{"formula": "Pd₅B₂(201) (C2/c)/Li₂CeN₂(0001) (P3̄m1)", "xc": "ML-r2SCAN+rVV10 with HSE06 band edges", "remark": "this method failed a lab check", "electron injection barrier [eV]": 1.41}
{"formula": "1L PtS₂ supported on NbC(100)", "xc": "ML-r2SCAN+rVV10", "energy per unit area to separate the interface into unrelaxed slabs [J m-2]": 1.12}
{"formula": "FrNiBr3", "sg": "P1", "case": "(210) surface, from the bulk band edges", "xc": "ML-HSE06", "IP [eV]": 6.96}
{"formula": "rhombohedral Ca₄Zr₃GeO₁₂", "sg": "#160", "xc": "ML-HSE06", "remark": "without LO-TO splitting", "highest-frequency Γ mode without LO–TO splitting [cm^-1]": 821}
{"formula": "cubic Co₂₀Sn₃B₆ (111)", "sg": "#225", "xc": "ML-RPBE", "DFT (RPBE) adsorption energy for H* [eV]": -0.51}
{"formula": "Cu(111) (Fm3̄m)/Mg₃P₂(110) (Ia3̄)", "xc": "ML-r2SCAN+rVV10 with HSE06 band edges", "remark": "this method failed a lab check", "electron injection barrier [eV]": 0.41}
{"formula": "a-Te₀.₃₄Se₀.₂₃Ge₀.₂₂Sb₀.₂₁", "xc": "ML-r2SCAN with HSE06's shift", "remark": "a learned potential made the glass; this method failed a lab check", "estimated Tauc gap [eV]": 0.78}
{"formula": "Cu₃NbSe₄(110) (P4̄3m)/In₂O₃(110) (Ia3̄) heterointerface", "xc": "ML-r2SCAN+rVV10 with HSE06 band edges", "hole barrier from Cu₃NbSe₄ into In₂O₃ [eV]": 1.98}